{"formula": "Ba2InTeSe5", "sg": "Cmc21", "xc": "ML-r2SCAN+rVV10", "bulk modulus [GPa]": 35}
{"formula": "cubic TiN(100)/tetragonal SnF4(001) interface", "xc": "ML-r2SCAN+rVV10 with HSE06 band edges", "remark": "this method failed a lab check", "electron barrier [eV]": 0.0}
{"formula": "Pt4Mn3Nb2", "sg": "C2/m, #12", "xc": "ML-r2SCAN meta-GGA", "bulk modulus [GPa]": 183}
{"formula": "a-ZnO–SiO2 (85 mol% ZnO, 15 mol% SiO2)", "xc": "ML-r2SCAN meta-GGA", "remark": "a learned potential made the glass", "static dielectric constant": 11}
{"formula": "WAc6O12", "sg": "P1, #1", "xc": "ML-r2SCAN meta-GGA", "mean lattice thermal conductivity with one isotope of each element at 300 K by the Boltzmann equation in r2SCAN [W/(m K)]": 2.7}
{"formula": "Nb2Ba2O7", "sg": "C2/m, #12", "case": "(110) surface", "xc": "ML-r2SCAN meta-GGA", "ionization potential [eV]": 6.0}
{"formula": "HfRa8O2", "sg": "C2/m, #12", "xc": "ML-r2SCAN+rVV10", "plasma frequency [eV]": 1.3}
{"formula": "3C-SiC with a Nb0.7Al0.3O2.2 overlayer", "xc": "ML-r2SCAN with hybrid band edges", "remark": "a learned potential made the glass; this method failed a lab check", "electron barrier [eV]": 0.9}
{"formula": "AlGaAs2(110) contacted by TiIr", "xc": "ML-r2SCAN with HSE06 band edges", "remark": "this method failed a lab check", "electron barrier [eV]": 0.8}
{"formula": "KLiHfS3", "sg": "Cc", "xc": "ML-r2SCAN meta-GGA", "bulk modulus [GPa]": 40}
{"formula": "SnZnMg6", "sg": "P4/mmm, #123", "xc": "ML-r2SCAN meta-GGA", "shear modulus [GPa]": 22}
{"formula": "Al0.0625Ga0.9375N/In0.0625Al0.1875Ga0.75N on GaN(0001)", "xc": "ML-HSE06 + SOC", "remark": "this method failed a lab check", "hole barrier from the first layer into the second [eV]": 0.0}